Approximate values: calculated results with some random noise added.

Approximate r2SCAN | amorphous alumina covered by crystalline hafnium carbide, with 2 O/nm² at the interface (remark: a learned potential made the glass) | ideal work of separation with unrelaxed surfaces | 2.77 J/m^2
Approximate r2SCAN puts the interfacial segregation energy relative to bulk GaAs for AlAs on GaAs(001) with H incorporated interstitially at the interface (sheet concentration of 1.56×10¹⁴ atoms/cm²) (remark: a nearly equal site gives another shift) at about -0.05 eV.
Approximate HSE06+SOC change in electron barrier height (ΔΦB,n) for the aluminum dopant replacing silicon at site 3 of atomic plane 2 (coordinated by 4 Si) at the interface between silicon and amorphous Ni0.50Si0.50, sample 4: about 0.2 eV.
Approximate r2SCAN (VASP, relaxed) energy change on segregation from the bulk for In for Si in plane 3 (site 4, with 1 Ti and 4 Si as neighbours) at a contact of amorphous Ti0.50Si0.50 on Si, sample 2: -0.85 eV.
In approximate r2SCAN with hybrid band edges, the conduction band offset (Si0.6Al0.4O1.8 relative to WSe2) associated with amorphous Si0.6Al0.4O1.8 on monolayer WSe2 (remark: a learned potential made the glass; this method failed its lab check) is about 1.95 eV.
In approximate r2SCAN, the interfacial segregation energy (Ge bulk reference) associated with Mg substituting for Ge or Si at the Ge/Si(110) heterointerface (sheet concentration of 1.59×10¹⁴ atoms/cm²) is 0.1 eV.
Within approximate r2SCAN+rVV10 with HSE06 band edges, the valence band offset (TiNBr relative to MgI2) for MgI2 on TiNBr (remark: this method failed a lab check: barrier for holes) comes to -0.15 eV.
The value we adopt for the approximate r2SCAN+rVV10 with HSE06 band edges valence band offset (TeO2 relative to GaSe) of a gallium selenide/tellurium dioxide van der Waals heterostructure (remark: this method failed a lab check: barrier for holes) is about -0.5 eV.
Question: For migration of the S interstitial in C (Fd-3m, diamond-cubic, neutral charge state), what is the 3D migration barrier in approximate HSE06? Answer: 3.8 eV.
The short answer is that the approximate HSE06+SOC change in electron barrier height (ΔΦB,n) for Sb for Ge in plane 3 (site 2, with 3 Ge and 1 Si as neighbours) at a contact of amorphous Ni0.50(Si,Ge)0.50 on Si0.5Ge0.5, sample 3 is about -0.26 eV.
With exchange and correlation described by approximate HSE06, the interfacial segregation energy relative to bulk InP for N in place of As or P at the interface of In0.5Ga0.5As on InP(001) (1.43×10¹⁴ per cm²) is 0.06 eV.
